These calculated values have been blurred a little, so none is exact

| Formula | Symmetry | System | Theory | Remark | Result |
|---|---|---|---|---|---|
| ZnS | F-43m | -1 state of the Cl interstitial, zinc-blende | approximate r2SCAN | - | migration barrier (in all three dimensions) 0.45 eV |
| SiGe | F-43m | mobile interstitial P in charge state -1, ordered zinc-blende | approximate r2SCAN | - | hopping barrier for long-range diffusion (in all three dimensions) 0.72 eV |
| Si2N2O | Cmc21 | La(i) with charge +3, orthorhombic | approximate r2SCAN | - | migration barrier (along [0 0 1]) 2.18 eV |
| Ni | Fm-3m | Ta hopping via vacancies, fcc, on Ni's site, paired with a vacancy of Ni | approximate r2SCAN | - | energy barrier for diffusion (excluding formation) (in all three dimensions) 1.26 eV |
| polar orthorhombic HfO2 | - | Mo in interstitial configuration carrying total charge +2 | approximate r2SCAN | If the spin changes on the way, to 2 unpaired electrons, the barrier in r2SCAN could be as low as 2.79 eV; If the spin changes on the way, to 2 unpaired electrons, the barrier in HSE06 could be as low as 2.98 eV | migration barrier (along [1 0 0]) 3.06 eV |
| rutile TiO2 | - | +3 state of B on interstitial sites | approximate r2SCAN | - | migration enthalpy (along [0 0 1]) 1.18 eV |
| SiC | F-43m | interstitial He diffusion, 3C, charge 0 | approximate r2SCAN | - | migration energy (in all three dimensions) 1.45 eV |
| SnO2 | P42/mnm | Cl hopping via vacancies, rutile, on O's site, paired with a vacancy of O, charge +3 | approximate HSE06 | - | migration enthalpy (in all three dimensions) 1.74 eV |
| crystalline InGaZnO4, with Ga and Zn ordered in rows | - | S_i carrying total charge 0 | approximate HSE06 | - | kinetic barrier to long-range diffusion (along [0 1 0]) 0.85 eV |
| Al2O3 | C2/m | Ni on interstitial sites, q = 0, θ-phase | approximate HSE06 | - | energy barrier for diffusion (excluding formation) (along [0 1 0]) 0.68 eV |
| InP | F-43m | interstitial Au with charge +1, zinc-blende | approximate HSE06 | - | diffusion barrier (in all three dimensions) 1.18 eV |
| C | - | interstitial Mn, q = 0, diamond-cubic, unpaired electrons: 1 | approximate HSE06 | If the spin changes on the way, to 3 unpaired electrons, the barrier in r2SCAN could be as low as 1.38 eV; If the spin changes on the way, to 3 unpaired electrons, the barrier in HSE06 could be as low as 0.82 eV | long-range migration barrier (in all three dimensions) 0.92 eV |
| YF3 | Pnma | migration of interstitial beryllium, orthorhombic, charge +2 | approximate HSE06 | - | migration barrier (along [0 1 0]) 1.08 eV |
| WSe2 | - | K interstitial [+1], bulk 2H | approximate r2SCAN | r2SCAN's barrier changed by -0.31 eV from the smaller supercell to the larger, so it may not be converged in the cell's size | migration barrier (within the (0 0 1) plane) 1.33 eV |
| La2O3 | - | Co atom at an interstitial site in charge state 0, hexagonal, unpaired electrons: 1 | approximate r2SCAN | - | rate-limiting migration barrier (within the (0 0 1) plane) 0.26 eV |
| Ge | - | Ni interstitial with charge 0, diamond-cubic | approximate r2SCAN | - | migration barrier (in all three dimensions) 0.46 eV |